Estimates from a network trained on simulations for possibly hypothetical materials

ML-r²SCAN shifted to the HSE06 gap gives monoclinic Sr₈YSc₃Ru₄O₂₄ (P2₁/c) an α_dir(589 nm) of 0.0 per μm.
ML-r²SCAN shifted to the HSE06 gap gives triclinic Ba₃Ga₃N₅ (P-1) an α_dir(589 nm) of 0.0 per μm.
ML-r²SCAN shifted to the HSE06 gap gives hexagonal La₃MgInS₇ (P6₃) an α_dir(589 nm) of 0.0 per μm.
ML-r²SCAN shifted to the HSE06 gap predicts that tetragonal Fr₂BaCeF₈ (I-4m2) has an α_dir(589 nm) of 0.0 per μm.
ML-r²SCAN shifted to the HSE06 gap predicts that rhombohedral ordered GeTe₀.₅Se₀.₅ (R-3m) has an α_dir(589 nm) of 87.0 per μm.
ML-r²SCAN+U+rVV10 shifted to the HSE06 gap gives monoclinic Sc₂(TeO₃)I₂ (P2₁/m) an α_dir(589 nm) of 0.1 per μm.
ML-r²SCAN shifted to the HSE06 gap + SOC predicts that monoclinic Sr₂GaAlSe₅ (P2₁) has an α_dir(589 nm) of 0.0 per μm.
ML-r²SCAN+rVV10 shifted to the HSE06 gap predicts that tetragonal CuU(NH₃)₄O₄ (I4₁/amd) has an α_dir(589 nm) of 0.0 per μm.
ML-r²SCAN shifted to the HSE06 gap gives cubic Rb₃PaF₈ (Pm-3m) an α_dir(589 nm) of 0.0 per μm.
ML-r²SCAN shifted to the HSE06 gap gives CsTl2CdF5 (Immm) an α_dir(589 nm) of 0.0 per μm.
ML-r²SCAN+rVV10 shifted to the HSE06 gap gives triclinic C₁₃H₂₂Br₂O (P-1) an α_dir(589 nm) of 0.0 per μm.
ML-r²SCAN shifted to the HSE06 gap predicts that cubic Ba₂DyTlO₆ (Fm-3m) has an α_dir(589 nm) of 0.0 per μm.
ML-r²SCAN shifted to the HSE06 gap gives ZnPtTeO6 (Cmce) an α_dir(589 nm) of 0.0 per μm.
ML-r²SCAN shifted to the HSE06 gap + SOC predicts that orthorhombic CaI₂ (Pbca) has an α_dir(589 nm) of 0.0 per μm.
ML-r²SCAN+rVV10 shifted to the HSE06 gap gives monoclinic K₂CeCl₈ (C2/m) an α_dir(589 nm) of 0.0 per μm.
ML-r²SCAN shifted to the HSE06 gap predicts that triclinic MgAlIO₆ (P-1) has an α_dir(589 nm) of 0.0 per μm.
ML-r²SCAN shifted to the HSE06 gap + SOC gives triclinic ordered InSe₀.₇₅S₀.₂₅ (P1) an α_dir(589 nm) of 6.0 per μm.
ML-r²SCAN shifted to the HSE06 gap gives HgGeSiO5 (C2/c) an α_dir(589 nm) of 0.0 per μm.
ML-r²SCAN shifted to the HSE06 gap predicts that rhombohedral Li₃BaReN₃ (R-3) has an α_dir(589 nm) of 11.6 per μm.
ML-r²SCAN+rVV10 shifted to the HSE06 gap predicts that C12H12FK5O3 (P-1) has an α_dir(589 nm) of 0.0 per μm.
ML-r²SCAN shifted to the HSE06 gap predicts that CaMgGe4O10 (Pca21) has an α_dir(589 nm) of 0.0 per μm.
ML-r²SCAN+U shifted to the HSE06 gap predicts that triclinic Mn₃Cd₂SnGe₃O₁₃ (P1) has an α_dir(589 nm) of 0.0 per μm.
ML-r²SCAN shifted to the HSE06 gap predicts that triclinic RbLa₃O₂(PO₄)₂ (P1) has an α_dir(589 nm) of 0.0 per μm.
ML-r²SCAN+rVV10 shifted to the HSE06 gap predicts that orthorhombic C₁₆H₈Se₃ (Pmn2₁) has an α_dir(589 nm) of 0.0 per μm.